In place of calculations or measurements, all entries below give a machine-learned model's estimate of what the named method would yield. Some random noise has been added.

With exchange and correlation described by ML-predicted HSE, the interstitial trapping energy (energy before capture minus energy after, neutral charge states throughout) for one Zn atom in an interstitial position attached to a vacancy with one Al on neighbouring lattice sites in diamond-cubic Ge (Fd-3m) is 3.4 eV.
The ML-predicted r²SCAN+rVV10 result for the relaxed separation work of Bi(0001) on NiSi(111) with B at 12.3 atoms per nm² where the two meet (remark: this method has passed no lab check, and failed one on pairs that react) is 0.8 J m⁻².
The entry for Se occupying one Ge site at the interface of Yb on Ge(110) (remark: an idealized interface) records the ML-predicted r²SCAN interfacial dopant segregation energy as -4.3 eV.
The ML-predicted r²SCAN number for the interface segregation energy (referenced to the dopant inside the semiconductor, negative if the best interface site attracts it) of one Ag atom in an interstitial position at the interface that Si(110) forms with Ir₂Si (Co2Si type) (remark: an idealized interface) is -1.9 eV.
Within ML-predicted HSE, the interstitial trapping energy (energy before capture minus energy after, neutral charge states throughout) for the Zn interstitial held at the vacancy-centred Te2V cluster in elemental silicon comes to about 3.7 eV.
According to ML-predicted HSE, the pair binding energy for neutral defects (positive means attraction) for a defect pair of interstitial copper and a manganese atom occupying a silicon lattice site in zincblende Si0.5Ge0.5 (F-43m, no. 216, an ordered alloy) equals about 2.1 eV.
What does ML-predicted r²SCAN+rVV10 give for the relaxed separation energy per unit area of Bi(0001)/CoSi₂(111) with Al at a dose of 1.4e15 cm^-2 between film and substrate (remark: this method has passed no lab check, and failed one on pairs that react)? about 1.2 J m⁻².
The ML-predicted HSE binding energy (positive if they attract) (between neutral defects) for a complex of a hydrogen interstitial defect and oxygen-site arsenic in MgO (Fm3̄m, no. 225) is 5.0 eV.
Based on ML-predicted r²SCAN+rVV10, the relaxed work of separation (impurity left on the energetically preferred surface) for Au(001) on Pd₂Si(112̄1) with 2.8 atoms of H per square nanometre trapped beneath the film (remark: this method has passed no lab check, and failed one on pairs that react) is estimated at 2.44 J m⁻².
The ML-predicted r²SCAN best-site segregation energy for an interstitial Zn atom at the interface of SiGe(100) with an overlayer of Pt₃Si (remark: an idealized interface) is -2.5 eV.
Using ML-predicted HSE, we find that the incremental interstitial binding energy for the Ti interstitial held at a single Sb3V defect in diamond-cubic Ge (Fd3̄m) (remark: all defects neutral) is about 1.65 eV.
For the pairing energy for neutral defects (energy cost of separating the pair) of Ga on Si's site next to interstitial Ru in zinc-blende SiGe (F-43m, an ordered alloy), ML-predicted HSE yields about 1.44 eV.
For P on the Si sublattice at the interface that Si(110) forms with HfGe₂ (remark: an idealized interface), the ML-predicted r²SCAN interfacial segregation energy is about -1.4 eV.
In the ML-predicted r²SCAN description of MgB-terminated MgB₂(101̄4) covered first with 1.9 atoms of Si per square nanometre and then with Al(111) (remark: not checked against measurements), the work of adhesion (energy per area to part the interface into relaxed surfaces, leaving the impurity where the energy is lower) is 1.7 J m⁻².
The value we adopt for the ML-predicted HSE binding energy (neutral pair from neutral constituents, positive if bound) of a pair made of Se on the As site and a Zr interstitial defect (Se_As–Zr_i) in CuAu-I ordered In0.5Ga0.5As (No. 115, an ordered alloy) is 0.00 eV.
For Os(0001) bonded to B-terminated TiB₂(0001) with 14.4 C atoms per square nanometre in between (remark: not checked against measurements), we find the ML-predicted r²SCAN work of separation after relaxation to be 2.65 J m⁻².
Going by ML-predicted HSE, the neutral-interstitial binding energy for an extra Ag atom between lattice sites bound to a vacant site bordered by one In in substitutional positions in diamond cubic Si (Fd-3m) should be 3.7 eV.
Based on ML-predicted r²SCAN, the work of adhesion (energy per area to part the interface into relaxed surfaces, leaving the impurity where the energy is lower) for Sb(0001) deposited over 11.6 atoms/nm² of Si on Mo-terminated Mo₃Si(001) (remark: not checked against measurements) is estimated at 0.1 J m⁻².
